These calculated values have been blurred a little, so none is exact

diamond cubic Si [Fd-3m], Co atom at an interstitial site beside Zn substituting for Si
functional: approximate HSE06
binding energy (Fermi level at the valence band's top): 0.79 eV

wurtzite GaN [P63mc], As on N's site next to Ge on Ga's site
functional: approximate HSE06
complex binding energy, As_N(0) + Ge_Ga(+1) → As_N–Ge_Ga(+1): 0.03 eV

monoclinic HfO2 [P21/c], single In atom replacing Hf in the first coordination shell of N on the O sublattice
functional: approximate HSE06
complex binding energy for total charge -2: -0.55 eV

α-Al2O3 [R-3c], Si on Al's site next to a vacancy of Al
functional: approximate HSE06
remark: Si_Al–v_Al(-4) may not be converged; Si_Al–v_Al can rearrange into a lower defect; v_Al can rearrange into a lower defect
binding energy (positive if they attract) (Si_Al(-1) + v_Al(-3) → Si_Al–v_Al(-4)): -0.5 eV

4H-SiC, O on C's site next to interstitial F
functional: approximate HSE06
binding energy (positive if they attract) (O_C(+1) + F_i(-1) → O_C–F_i(0)): 2.07 eV